Machine-learning estimates, not calculations

Crystal	Theory	Remark	Work of separation [J/m²]
HfPdSn(110) [F-43m] with a PrScO3(100) [Pnma] overlayer	ML-predicted r2SCAN+rVV10	-	1.87
Ta2C(01-11) [P-3m1] with a SrRuO3(010) [Pnma] overlayer	ML-predicted r2SCAN+rVV10	-	4.48
Sr(111)/diamond-type C(001) interface	ML-predicted r2SCAN+rVV10	this method failed its lab check	1.99
InGaSb2(100) [P-4m2] [zincblende (110)] with a Pd(110) [Fm-3m] overlayer	ML-predicted r2SCAN+rVV10	this method failed a lab check: work of separation	2.9
HfRu(111) [Pm-3m] with a Ti3AlC2(0001) [P63/mmc] overlayer	ML-predicted r2SCAN+rVV10	-	4.59
Pd(111)/Nb-terminated Nb2AlC(0001) interface	ML-predicted r2SCAN+rVV10	this method has passed no lab check, and failed one on pairs that react	5.46
TiS2(0001) [P-3m1] with a Ni3Sn4(20-1) [C2/m] overlayer	ML-predicted r2SCAN+rVV10	this method failed a lab check: work of separation	0.97
RhTe(10-10) [P63/mmc] with a W2B(001) [I4/mcm] overlayer	ML-predicted r2SCAN+rVV10	-	3.62
LaCuO2(11-20) [R-3m] with a TaB(001) [Cmcm] overlayer	ML-predicted r2SCAN+rVV10	this method failed a lab check: work of separation	2.06
CrO2(101) [P42/mnm] with a TaB(010) [Cmcm] overlayer	ML-predicted r2SCAN+rVV10	-	4.3
P4/nmm PrSF(001) on Pna21 BiInO3(110)	ML-predicted r2SCAN+rVV10	-	0.85
WS2(0001) [P63/mmc] with a ZnCN2(110) [I-42d] overlayer	ML-predicted r2SCAN+rVV10	-	0.29
MgPd(110) [Pm-3m] with a Zr5Ge3(10-10) [P63/mcm] overlayer	ML-predicted r2SCAN+rVV10	-	3.01
Ho2O2Se(01-11) [P-3m1] with a HgF2(110) [Fm-3m] overlayer	ML-predicted r2SCAN+rVV10	-	1.58
WC(10-10) [P-6m2] with a ScPt3(111) [Pm-3m] overlayer	ML-predicted r2SCAN+rVV10	-	3.98
LiZn(100) [Fd-3m] with a W5Si3(100) [I4/mcm] overlayer	ML-predicted r2SCAN+rVV10	-	2.17